Surrogate-model predictions

Task: estimate the ML-r²SCAN+rVV10 result for P63/mmc Nb2GaC(0001) on P42/mnm MoO2(100).
Answer: interface separation energy 3.53 J/m²